Surrogate-model predictions for possibly hypothetical materials (not first-principles results)

| crystal | symmetry | theory | intraband plasma frequency [eV] |
|---|---|---|---|
| trigonal Ga<sub>8</sub>V<sub>5</sub>HfY<sub>10</sub> | P-3m1, no. 164 | ML-DFT-r2SCAN | 1.5 |